Values estimated by a neural network for possibly hypothetical materials (not first-principles results).

With ML-hybrid DFT (HSE06), we obtain for the (01-12) surface of AlBO3 (R-3c) (from the bulk band edges) an ionisation energy of 9.71 eV.

With ML-DFT (r2SCAN), we obtain for the (20-1) surface of La3ONSe2 (C2/m) (from the bulk band edges) an ionisation energy of 4.94 eV.

With ML-hybrid DFT (HSE06), we obtain for the orthorhombic In2GaI3 (001) surface (No. 71) (from the bulk band edges) an ionisation energy of 4.71 eV.

Calculations on the tetragonal Ag2NiV2O7 (110) surface (No. 136) (from the bulk band edges) with ML-DFT (r2SCAN) yield an ionisation energy of 6.69 eV.

Calculations on the rhombohedral Ba3Mn2RuO9 (10-11) surface (No. 166) (from the bulk band edges) with ML-DFT (r2SCAN) yield an ionisation energy of 3.24 eV.

With ML-DFT (r2SCAN), we obtain for the (101) surface of Zn3AsP (I41/acd) (from the bulk band edges) an ionisation energy of 4.53 eV.

With ML-hybrid DFT (HSE06), we obtain for the orthorhombic Li2MgF4 (170) surface (No. 55) (from the bulk band edges) an ionisation energy of 10.08 eV.

With ML-hybrid DFT (HSE06), we obtain for the rhombohedral CsGeCl3 (10-14) surface (No. 160) (from the bulk band edges) an ionisation energy of 5.24 eV.

With ML-hybrid DFT (HSE06), we obtain for the monoclinic Ra2Nb2O7 (110) surface (No. 12) (from the bulk band edges) an ionisation energy of 6.92 eV.

With ML-DFT (r2SCAN), we obtain for the hexagonal Lu2O2Te (0001) surface (No. 194) (from the bulk band edges) an ionisation energy of 4.40 eV.

With ML-hybrid DFT (HSE06), we obtain for the orthorhombic BaMgVF6 (110) surface (No. 60) (from the bulk band edges) an ionisation energy of 4.40 eV.

With ML-DFT (r2SCAN), we obtain for the tetragonal CaMoO4 (112) surface (No. 88) (from the bulk band edges) an ionisation energy of 7.87 eV.

Calculations on the monoclinic CsIn3S5 (010) surface (No. 14) (from the bulk band edges) with ML-r2SCAN+rVV10 yield an ionisation energy of 6.04 eV.

Calculations on the orthorhombic Ba2GeN4 (001) surface (No. 62) (from the bulk band edges) with ML-DFT (r2SCAN) yield an ionisation energy of 2.59 eV.

Calculations on the orthorhombic Rh2O3 (100) surface (No. 62) (from the bulk band edges) with ML-r2SCAN+U yield an ionisation energy of 5.31 eV.

With ML-hybrid DFT (HSE06), we obtain for the hexagonal Tl6MnS4 (10-10) surface (No. 186) (from the bulk band edges) an ionisation energy of 4.38 eV.

Calculations on the (113) surface of Ca4Ge3O10 (Fmm2) (from the bulk band edges) with ML-DFT (r2SCAN) yield an ionisation energy of 6.16 eV.

Calculations on the orthorhombic RbLaMgTe3 (130) surface (No. 63) (from the bulk band edges) with ML-hybrid DFT (HSE06) yield an ionisation energy of 5.06 eV.

Calculations on the triclinic ordered In0.0625Ga1.9375O3 (11-1) surface (No. 1) (from the bulk band edges) with ML-hybrid DFT (HSE06) yield an ionisation energy of 8.52 eV.

With ML-hybrid DFT (HSE06), we obtain for the rhombohedral CdSiO3 (21-31) surface (No. 148) (from the bulk band edges) an ionisation energy of 7.80 eV.

Calculations on the (110) surface of ZnMnSi2O6 (P21/c) (from the bulk band edges) with ML-DFT (r2SCAN) yield an ionisation energy of 6.44 eV.

With ML-DFT (r2SCAN), we obtain for the zircon-type LaPO4 (101) surface (from the bulk band edges) an ionisation energy of 5.20 eV.

With ML-DFT (r2SCAN), we obtain for the monoclinic Ca2B2O5 (010) surface (No. 14) (from the bulk band edges) an ionisation energy of 6.06 eV.

Calculations on the (101) surface of HfGeO4 (I41/a) (from the bulk band edges) with ML-DFT (r2SCAN) yield an ionisation energy of 7.16 eV.

Calculations on the (111) surface of Al3CdNiS6 (Fmm2) (from the bulk band edges) with ML-DFT (r2SCAN) yield an ionisation energy of 5.44 eV.

Calculations on the (111) surface of SrCuO2 (Cmcm) (from the bulk band edges) with ML-hybrid DFT (HSE06) yield an ionisation energy of 5.04 eV.

Calculations on the tetragonal Ba2CuInO3S (101) surface (No. 129) (from the bulk band edges) with ML-hybrid DFT (HSE06) yield an ionisation energy of 3.57 eV.

With ML-hybrid DFT (HSE06), we obtain for the (010) surface of CaAu2F8 (Pnnm) (from the bulk band edges) an ionisation energy of 10.49 eV.

With ML-DFT (r2SCAN), we obtain for the tetragonal LiBeAs (100) surface (No. 129) (from the bulk band edges) an ionisation energy of 4.34 eV.

With ML-r2SCAN+U, we obtain for the brannerite-type UTi2O6 (010) surface (from the bulk band edges) an ionisation energy of 4.74 eV.

With ML-hybrid DFT (HSE06), we obtain for the monoclinic ordered Rb0.5K1.5Te (101) surface (No. 12) (from the bulk band edges) an ionisation energy of 3.96 eV.

Calculations on the (110) surface of Sc3In9As4Se24 (Cmc21) (from the bulk band edges) with ML-r2SCAN+rVV10 yield an ionisation energy of 5.70 eV.